Output of a DFT surrogate for real and hypothetical materials (not simulated directly):

ML-r2SCAN+rVV10 run on amorphous Zr79Pt21 oxide (remark: a learned potential made the glass) finished: Young's modulus (Y) = 126 GPa